Estimated by a model fitted to DFT

At the ML-estimated r²SCAN+rVV10 level, a rhombohedral Al2O3(0001)/rhombohedral BaGeF6(11-20) junction shows a work of interfacial separation of 0.81 J m⁻². At the ML-estimated r²SCAN+rVV10 level, a cubic TiPtGe(100)/orthorhombic CaNb2O4(100) junction shows a work of interfacial separation of 1.72 J m⁻².